Learned estimates of DFT results for possibly hypothetical materials.

P_Zr in RuZr2Sb2 (space group R3m, No. 160) (at the chemical potential limit most favorable to the defect) was studied in ML-r²SCAN with HSE06 band edges (remark: further charges may be stable), where its formation energy with the Fermi level at midgap equals 2.55 eV.
Within ML-r²SCAN with HSE06 band edges, Se_i in TaCuSe2 (space group P3m1, No. 156) (at the chemical potential limit most favorable to the defect) (remark: further charges may be stable) is found to have a formation energy with the Fermi level at midgap of 2.99 eV.
Within ML-r²SCAN with HSE06 band edges, V_Cd in CdAg2GeSe2S2 (space group C2, No. 5) (at the chemical potential limit most favorable to the defect) (remark: further charges may be stable) is found to have a formation energy with the Fermi level at midgap of 1.12 eV.
A substitutional vanadium impurity at the lanthanum site in Bi4Cu3La3 (space group I-43d, No. 220) (at the chemical potential limit most favorable to the defect) was studied in ML-r²SCAN+rVV10 with HSE06 band edges (remark: further charges may be stable), where its formation energy with the Fermi level at midgap equals 1.79 eV.
V_Si in Ca3Si2As4 (space group C2/c, No. 15) (at the chemical potential limit most favorable to the defect) was studied in ML-r²SCAN+rVV10 with HSE06 band edges (remark: further charges may be stable), where its formation energy with the Fermi level at midgap equals 1.89 eV.
O_i in MoSr3O6 (space group R-3, No. 148) (at the chemical potential limit most favorable to the defect) was studied in ML-r²SCAN with HSE06 band edges (remark: further charges may be stable), where its formation energy with the Fermi level at midgap equals 1.92 eV.
Ga_Nd in GaNd3O6 (space group R-3, No. 148) (at the chemical potential limit most favorable to the defect) was studied in ML-r²SCAN with HSE06 band edges (remark: further charges may be stable), where its formation energy with the Fermi level at midgap equals 1.68 eV.
N_i in Lu2MgTe4 (space group Fd-3m, No. 227) was studied in an ML model of the study of a defect (r²SCAN+rVV10, against HSE06's band edges) (remark: further charges may be stable), where its E_form (mid-gap Fermi level, growth conditions favoring the defect) equals 2.90 eV.
V_Ba in Ta2Ba2O7 (space group Cmc21, No. 36) (at the chemical potential limit most favorable to the defect) was studied in ML-r²SCAN with HSE06 band edges (remark: further charges may be stable), where its formation energy with the Fermi level at midgap equals 1.08 eV.
Li on Mg's site in Mg2HgTe3 (space group Cc) (in the growth that favours it most) was studied in ML-r²SCAN+rVV10 with HSE06 band edges (remark: further charges may be stable), where its formation energy with the Fermi level at midgap equals 0.25 eV.
F_O in lithium metaniobate (LiNbO3) (space group R3c, No. 161) (at the chemical potential limit most favorable to the defect) was studied in ML-r²SCAN with HSE06 band edges (remark: further charges may be stable), where its formation energy with the Fermi level at midgap equals -0.87 eV.
Within ML-r²SCAN with HSE06 band edges, interstitial Zr in Bi4Zr3O12 (space group Pc) (in the growth that favours it most) (remark: further charges may be stable) is found to have a formation energy with the Fermi level at midgap of 2.62 eV.